Neural-network predictions for real and hypothetical materials (not first-principles results):

We ran ML-r²SCAN on tetragonal GaRh2Ta3 [P4/mmm, no. 123] and found that its interband imaginary permittivity ε″ at 1.25 eV is 32.0.

When orthorhombic Y7Sc7Fe14Si3Mo [Pmm2, no. 25] is calculated with ML-r²SCAN, the interband imaginary permittivity ε″ at 1.25 eV is 29.9.

When MgIr3Sn2 [C222] is calculated with ML-r²SCAN, the interband imaginary permittivity ε″ at 1.25 eV is 20.7.

We ran ML-r²SCAN+rVV10 on rhombohedral Ni3V6Te10S5 [R-3, no. 148] and found that its interband imaginary permittivity ε″ at 1.25 eV is 15.7.

When orthorhombic CdNi4Y2As3 [Cmmm, no. 65] is calculated with ML-r²SCAN, the interband imaginary permittivity ε″ at 1.25 eV is 18.9.

We ran ML-r²SCAN on monoclinic Pt3Si2 [P2_1/m, no. 11] and found that its interband imaginary permittivity ε″ at 1.25 eV is 22.2.

We ran ML-r²SCAN on tetragonal Y3Zr12Sc [P4/mmm, no. 123] and found that its interband imaginary permittivity ε″ at 1.25 eV is 32.7.

When orthorhombic GaCo8Hf2 [Immm, no. 71] is calculated with ML-r²SCAN, the interband imaginary permittivity ε″ at 1.25 eV is 38.9.

We ran ML-r²SCAN on orthorhombic ordered Hf0.5Zr0.5Rh [Amm2, no. 38] and found that its interband imaginary permittivity ε″ at 1.25 eV is 27.6.

When tetragonal GaRu2Mg2 [P4/mbm, no. 127] is calculated with ML-r²SCAN, the interband imaginary permittivity ε″ at 1.25 eV is 22.0.

When tetragonal W4Pd7Ir10Mg2 [I-4m2, no. 119] is calculated with ML-r²SCAN, the interband imaginary permittivity ε″ at 1.25 eV is 45.6.

We ran ML-r²SCAN on orthorhombic AlGa2Ag [Pmmm, no. 47] and found that its interband imaginary permittivity ε″ at 1.25 eV is 50.7.

We ran ML-r²SCAN on orthorhombic PtPd3Ca3 [Cmcm, no. 63] and found that its interband imaginary permittivity ε″ at 1.25 eV is 21.0.

When La2Ir3AuSb4 [P-4m2] is calculated with ML-r²SCAN, the interband imaginary permittivity ε″ at 1.25 eV is 17.5.

When tetragonal Pd9Nb2Sr [I4/mmm, no. 139] is calculated with ML-r²SCAN, the interband imaginary permittivity ε″ at 1.25 eV is 28.2.

When orthorhombic Rh8Ru3Ni2Ga7 [Pmmm, no. 47] is calculated with ML-r²SCAN, the interband imaginary permittivity ε″ at 1.25 eV is 37.3.

When orthorhombic GaZn2Mg3 [Cmmm, no. 65] is calculated with ML-r²SCAN, the interband imaginary permittivity ε″ at 1.25 eV is 19.3.

We ran ML-r²SCAN+rVV10 on orthorhombic RuSc2FeTe6 [Pmn2_1, no. 31] and found that its interband imaginary permittivity ε″ at 1.25 eV is 14.0.

When MgScAgPdPt [Pmmm] is calculated with ML-r²SCAN, the interband imaginary permittivity ε″ at 1.25 eV is 17.4.

When orthorhombic AlZnNa [Imma, no. 74] is calculated with ML-r²SCAN, the interband imaginary permittivity ε″ at 1.25 eV is 38.9.

When orthorhombic Ga4AgPdSc2 [Amm2, no. 38] is calculated with ML-r²SCAN, the interband imaginary permittivity ε″ at 1.25 eV is 31.7.

When rhombohedral W6YbS8 [R-3, no. 148] is calculated with ML-r²SCAN, the interband imaginary permittivity ε″ at 1.25 eV is 2.60.

When orthorhombic SnHg2Ta2 [Immm, no. 71] is calculated with ML-r²SCAN, the interband imaginary permittivity ε″ at 1.25 eV is 25.6.

When hexagonal GaHf2N [P6_3/mmc, no. 194] is calculated with ML-r²SCAN, the interband imaginary permittivity ε″ at 1.25 eV is 24.4.